Surrogate-model predictions

orthorhombic HfO2 (space group Pca2_1, no. 29), arsenic-potassium pair (As_O–K_i) | estimated HSE06 hybrid DFT (remark: shallow levels aren't counted) | ε(0/2+) − Ev 2.36 eV